Predictions of a model fitted to DFT for real and hypothetical materials (not first-principles results):

YLuO3/Ba0.5Sr0.5Sn0.25Ti0.75O3 on YLuO3(001) was studied in an ML model of a dielectric-dependent hybrid+SOC (remark: this method failed a lab check), where its barrier height for electrons going from YLuO3 to Ba0.5Sr0.5Sn0.25Ti0.75O3 equals -3.16 eV.
the BaGeO3/BaSnO3 interface grown on LaInO3(001) was studied in an ML model of a dielectric-dependent hybrid+SOC (remark: this method failed a lab check), where its barrier height for electrons going from BaGeO3 to BaSnO3 equals 0.91 eV.
Within an ML model of a dielectric-dependent hybrid+SOC, the SrZr0.25Sn0.75O3/Ba0.5Ca0.5TiO3 interface grown on Ba0.5Sr0.5HfO3(001) (remark: this method failed a lab check) is found to have a barrier height for electrons going from SrZr0.25Sn0.75O3 to Ba0.5Ca0.5TiO3 of -1.15 eV.
the Ba0.5Pb0.5Zr0.5Ti0.5O3/Ba0.5Ca0.5HfO3 interface grown on SrTiO3(001) was studied in an ML model of a dielectric-dependent hybrid+SOC (remark: this method failed a lab check), where its barrier height for electrons going from Ba0.5Pb0.5Zr0.5Ti0.5O3 to Ba0.5Ca0.5HfO3 equals 1.51 eV.
KTa0.5Nb0.5O3/NaSbO3 on SrTiO3(001) was studied in an ML model of a dielectric-dependent hybrid+SOC (remark: this method failed a lab check), where its barrier height for electrons going from KTa0.5Nb0.5O3 to NaSbO3 equals -0.67 eV.
the SrHf0.75Ge0.25O3/PbZr0.75Sn0.25O3 interface grown on BiScO3(001) was studied in an ML model of a dielectric-dependent hybrid+SOC (remark: this method failed a lab check), where its barrier height for electrons going from SrHf0.75Ge0.25O3 to PbZr0.75Sn0.25O3 equals -2.10 eV.
Within an ML model of a dielectric-dependent hybrid+SOC, the β-AlIn0.25Ga0.75O3/β-AlIn0.5Ga0.5O3 interface grown on β-Al0.25Ga1.75O3(−201) (remark: this method failed a lab check) is found to have a barrier height for electrons going from β-AlIn0.25Ga0.75O3 to β-AlIn0.5Ga0.5O3 of -0.36 eV.
the β-Al0.75In0.5Ga0.75O3/β-(Al0.625Ga0.375)2O3 interface grown on β-Al0.75Ga1.25O3(010) was studied in an ML model of a dielectric-dependent hybrid+SOC (remark: this method failed a lab check), where its barrier height for electrons going from β-Al0.75In0.5Ga0.75O3 to β-Al1.25Ga0.75O3 equals 1.50 eV.
Within an ML model of a dielectric-dependent hybrid+SOC, the BaSnO3/LaSc0.5In0.5O3 interface grown on LaAlO3(001) (remark: this method failed a lab check) is found to have a barrier height for electrons going from BaSnO3 to LaSc0.5In0.5O3 of 3.23 eV.
Within an ML model of a dielectric-dependent hybrid+SOC, the β-Al0.75In0.5Ga0.75O3/β-(Al0.375Ga0.625)2O3 interface grown on β-Al1.25In0.5Ga0.25O3(−201) (remark: this method failed a lab check) is found to have a barrier height for electrons going from β-Al0.75In0.5Ga0.75O3 to β-Al0.75Ga1.25O3 of 0.29 eV.
Within an ML model of a dielectric-dependent hybrid+SOC, the LaAl0.25Y0.75O3/La0.5Bi0.5In0.5Y0.5O3 interface grown on BaSnO3(001) (remark: this method failed a lab check) is found to have a barrier height for electrons going from LaAl0.25Y0.75O3 to La0.5Bi0.5In0.5Y0.5O3 of -1.70 eV.
Within an ML model of a dielectric-dependent hybrid+SOC, the β-Al0.5In0.25Ga1.25O3/β-(Al0.25Ga0.75)2O3 interface grown on β-Al1.25Ga0.75O3(010) (remark: this method failed a lab check) is found to have a barrier height for electrons going from β-Al0.5In0.25Ga1.25O3 to β-Al0.5Ga1.5O3 of 0.34 eV.
Within an ML model of a dielectric-dependent hybrid+SOC, PbSn0.5Ti0.5O3/KNbO3 on LaInO3(001) (remark: this method failed a lab check) is found to have a barrier height for electrons going from PbSn0.5Ti0.5O3 to KNbO3 of -0.89 eV.
Within an ML model of a dielectric-dependent hybrid+SOC, BaTiO3/Sr0.5Pb0.5HfO3 on BiSc0.25In0.75O3(001) (remark: this method failed a lab check) is found to have a barrier height for electrons going from BaTiO3 to Sr0.5Pb0.5HfO3 of 1.64 eV.
the β-Al0.5In0.5GaO3/β-AlGaO3 interface grown on β-Al0.25Ga1.75O3(010) was studied in an ML model of a dielectric-dependent hybrid+SOC (remark: this method failed a lab check), where its barrier height for electrons going from β-Al0.5In0.5GaO3 to β-AlGaO3 equals 1.26 eV.
Within an ML model of a dielectric-dependent hybrid+SOC, the SrHf0.5Ti0.5O3/PbHf0.5Ge0.5O3 interface grown on KTaO3(001) (remark: this method failed a lab check) is found to have a barrier height for electrons going from SrHf0.5Ti0.5O3 to PbHf0.5Ge0.5O3 of -0.60 eV.